Compound	Symmetry	Method	Remark	ω_max(Γ) [cm-1]
Y₆RuO₁₂	#148	ML-r²SCAN	without LO-TO splitting	686
Zn₁₆Hf₇ZrO₃₂	#12	ML-r²SCAN	without LO-TO splitting	730
Bi4Te3Se3	Cm	ML-r2SCAN+rVV10	without LO-TO splitting	165
Fe₃TeS₈	#3	ML-r2SCAN+U	without LO-TO splitting	450
Hf2TeO6	P-1	ML-r²SCAN	without LO-TO splitting	780
Ca₂SiO₄	#11	ML-r²SCAN	without LO-TO splitting	966
Sr₇CdPd₂O₁₂	#155	ML-r²SCAN	without LO-TO splitting	565
Ag₂MgSiSe₃S	#8	ML-r²SCAN	without LO-TO splitting	463
Na₆(PO₄)₂·H₂O	#15	ML-r2SCANh	without LO-TO splitting	3302
Na2ZrS3	C2/m	ML-r²SCAN	without LO-TO splitting	325
Rb₂BaCaI₆	#127	ML-r2SCAN+rVV10	without LO-TO splitting	177
Hf₂Zn₂SiO₈	#212	ML-r2SCANh	without LO-TO splitting	863